Learned estimates of DFT results for known or invented materials (not simulated directly):

ML-r2SCAN and r2SCAN+rVV10 gives monoclinic Sn6Bi12As2Se21 in C2/m, #12 a static dielectric constant of 125.
ML-r2SCAN+rVV10 predicts that a film of lead(001) on calcium tungstate (001) (scheelite type) (remark: this method failed a lab check) has a work of separation of 0.28 J/m^2.
ML-DD-RSH-CAM predicts that a Va(S) center in monoclinic LaBi3S8 in Cm, #8 (remark: further charges may be stable) has an E(0/-1) - E_VBM of 1.44 eV.
ML-DFT (r2SCAN) predicts that Co and Sb on each other's sites in YCo4Sb2 in P42/mnm (charge: 0) has an antisite pair formation energy (nearby sites) of 1.95 eV.
an ML model of the study of a defect (r2SCAN+rVV10, against HSE06's band edges) predicts that S on Cl's site in CsHgCl3 in P32 (remark: further charges may be stable) has an E_f(defect) at EF = (EV + EC)/2 for the most favorable chemical potentials of 1.32 eV.
ML-r2SCAN+rVV10 with HSE06 band edges gives monoclinic gallium(III) selenide (010) on a cubic cadmium telluride (110) substrate an Ev(Ga2Se3) - Ev(CdTe) of -0.25 eV.
ML-r2SCAN+rVV10 predicts that the (0001) surface plane of rhombohedral Ba3Pd2 in R-3, #148 has a work function Φ of 2.33 eV.
ML-r2SCAN+rVV10 predicts that a tetragonal HfSiS(001)/cubic gallium arsenide (111)A stack, coincidence cell 2 (remark: this method failed a lab check) has a work of separation of 0.49 J/m^2.